Estimated by a model fitted to DFT

Crystal; Theory; Remark; Ideal work of separation [J m-2]
Li (110) grown on BaTe (100); ML-r2SCAN+rVV10; this method failed a lab check: work of separation; 0.6
Ta(110) on MgGa2O4(001) (spinel structure); ML-r2SCAN+rVV10; this method failed a lab check: a work of adhesion's change between two substrates; 1.8
interface between W (110) and PtSi (210); ML-r2SCAN+rVV10; this method has passed no lab check, and failed one on pairs that react; 3.8
Cu (100) grown on FeSn (101̄0); ML-r2SCAN+rVV10; -; 2.3